Approximate values from a learned model for possibly hypothetical materials (not calculations)

ML-r2SCAN+U run on (11-20) Gd6NpO12 surface (R-3, no. 148), from the bulk band edges finished: ionization energy = 4.15 eV
ML-r2SCAN meta-GGA run on (11-1) CaAl2ZnTe3S2 surface (C2, no. 5), from the bulk band edges finished: ionization energy = 6.08 eV
ML-HSE06 hybrid DFT run on K2Zr(SeO3)2F2 (Cmce), (001) surface, from the bulk band edges finished: ionization energy = 7.09 eV
ML-HSE06 hybrid DFT run on (110) RbAsSe6 surface (Pca21, no. 29), from the bulk band edges finished: ionization energy = 5.62 eV
ML-HSE06 hybrid DFT run on (11-2) NaCu7Ga8O16 surface (C2/m, no. 12), from the bulk band edges finished: ionization energy = 5.40 eV
ML-r2SCAN meta-GGA run on (01-12) Ca3Nb2O8 surface (R-3m, no. 166), from the bulk band edges finished: ionization energy = 6.70 eV
ML-HSE06 hybrid DFT run on (0001) Y2AgAuS4 surface (P-6m2, no. 187), from the bulk band edges finished: ionization energy = 5.63 eV
ML-HSE06 hybrid DFT run on (100) Sr3Ga2N4 surface (C2/c, no. 15), from the bulk band edges finished: ionization energy = 2.30 eV
ML-r2SCAN meta-GGA run on (10-1) BiAsO3 surface (P21/m, no. 11), from the bulk band edges finished: ionization energy = 5.57 eV
ML-HSE06 hybrid DFT run on (010) AlSbO4 surface (Cmmm, no. 65), from the bulk band edges finished: ionization energy = 9.05 eV
ML-HSE06 hybrid DFT run on Sr2AgIrO6 (P-1), (100) surface, from the bulk band edges finished: ionization energy = 6.02 eV
ML-HSE06 hybrid DFT run on Sr5P2OS (P4/mmm), (110) surface, from the bulk band edges finished: ionization energy = 2.37 eV
ML-r2SCAN meta-GGA run on TlBa2RuO6 (Fm-3m), (100) surface, from the bulk band edges finished: ionization energy = 3.90 eV
ML-HSE06 hybrid DFT run on dwornikite (NiSO4·H2O), (11-1) surface plane, from the bulk band edges finished: ionization energy = 8.78 eV
ML-r2SCAN meta-GGA run on KHSO4 (P21/c), (10-2) surface, from the bulk band edges finished: ionization energy = 7.25 eV
ML-r2SCAN meta-GGA run on (001) Th2Cd2TeWO12 surface (P21, no. 4), from the bulk band edges finished: ionization energy = 7.39 eV
ML-r2SCAN+rVV10 run on (001) C4H5N2O3P surface (P21/c, no. 14), from the bulk band edges finished: ionization energy = 6.55 eV
ML-r2SCAN meta-GGA run on BaAgSeF (P4/nmm), (101) surface, from the bulk band edges finished: ionization energy = 4.11 eV
ML-HSE06 hybrid DFT run on (23-50) Si3As2O9 surface (P63/m, no. 176), from the bulk band edges finished: ionization energy = 7.87 eV
ML-HSE06 hybrid DFT run on (120) GeOsSe surface (Pmn21, no. 31), from the bulk band edges finished: ionization energy = 5.24 eV
ML-HSE06 hybrid DFT run on (11-1) Rb2SiSe4 surface (C2/m, no. 12), from the bulk band edges finished: ionization energy = 4.85 eV
ML-r2SCAN meta-GGA run on Ag2ZnCl4 (Pnma), (110) surface, from the bulk band edges finished: ionization energy = 7.06 eV
ML-r2SCAN meta-GGA run on Cd3Si2O7 (P21/c), (10-1) surface, from the bulk band edges finished: ionization energy = 7.16 eV
ML-r2SCAN meta-GGA run on Sc4SiAu2S9 (P222), (001) surface, from the bulk band edges finished: ionization energy = 6.26 eV